# Learned estimates of DFT results

intermetallic AlCoMnPt (I4̄m2, #119) / ML-r²SCAN / spin polarization of the current 59 %
rubidium barium chromium sulfide (RbBaCrS₄) (P3m1, #156) / ML-r2SCAN+rVV10 / spin polarization of the current 99 %
chromium vanadium oxide (Cr₂VO₆) (P321, #150) / ML-r²SCAN / spin polarization of the current 100 %
intermetallic Ca₂PdIrSn₂ (Ibam, #72) / ML-r²SCAN / spin polarization of the current 10 %